Predictions of a model fitted to DFT for known or invented materials.

With an ML model of a dielectric-dependent hybrid+SOC, we obtain for a β-Al<sub>0.25</sub>Ga<sub>1.75</sub>O<sub>3</sub>/β-Ga<sub>2</sub>O<sub>3</sub> heterostructure (substrate: β-Al<sub>1.25</sub>In<sub>0.25</sub>Ga<sub>0.5</sub>O<sub>3</sub>(010)) (remark: this method failed a lab check) a hole barrier from the first layer into the second of 0.0 eV.
With ML-r2SCAN+rVV10, we obtain for non-crystalline Si<sub>17.5</sub>Zn<sub>13.1</sub>Hf<sub>4.8</sub>Zr<sub>4.4</sub>O<sub>48.2</sub>N<sub>12.1</sub> (remark: a learned potential made the glass) a formation energy of -2.4 eV/atom.